Learned estimates of DFT results for possibly hypothetical materials

With ML-DD-RSH-CAM, we obtain for a V_O center in monoclinic Sn2ZnO5 (space group P21/c) (remark: further charges may be stable) a (0/-) charge transition level above the VBM of 4.27 eV.